Output of a DFT surrogate for possibly hypothetical materials (not calculations):

With ML-r²SCAN+rVV10 shifted to the HSE06 gap, we obtain for trigonal Br6LiRbTi (P312, #149) a direct absorption onset at α = 10 μm⁻¹ of 2.88 eV.
With ML-r²SCAN, we obtain for the neutral point defect v(S) in tetragonal BaPtS2 (P4/nmm, #129) (S-rich) a change in total magnetic moment of 0.00 μB.
Calculations on rhombohedral C8Np3Th5 (R-3m, #166) with ML-r²SCAN yield an absolute spin polarisation at the Fermi level of 9.2 %.
Calculations on triclinic In2Se5Te (P1, #1) with ML-r²SCAN+rVV10 yield an atomic volume of 30.2 Å³/atom.
Calculations on Ti6Sb2N (P-3m1) with ML-r²SCAN yield a density of states at the Fermi level of 0.87 per eV per atom.
Calculations on tetragonal Cs2HfS4Sn (I-42m, #121) with ML-r²SCAN shifted to the HSE06 gap yield a refractive index at 589 nm (E ⊥ c) of 2.41.
With ML-r²SCAN, we obtain for orthorhombic GaPd5Sc6 (Immm, #71) an unscreened plasma energy of the conduction electrons of 4.86 eV.
Calculations on triclinic LaMg5 (P-1, #2) with ML-r²SCAN yield a dip reflectivity R_dip of 66.5 %.
With ML-r²SCAN+rVV10, we obtain for monoclinic CaCuTe3Th (P21/m, #11) a formation enthalpy with spin-orbit coupling of -1.23 eV atom⁻¹.
Calculations on the neutral point defect v(S) in monoclinic Bi2CaS6Zr (P21/m, #11) with ML-r²SCAN yield a change in total cell magnetization due to one vacancy of 0.000 μB.
With ML-r²SCAN, we obtain for LaAu4Al2 (I4/mmm) a bandgap calculated with spin–orbit coupling (SOC) of 0.00 eV.
With ML-r²SCAN+rVV10, we obtain for non-crystalline (Y2O3)0.869(PbO)0.131 (remark: a learned potential made the glass) a ⟨CN_cation⟩ of 5.88.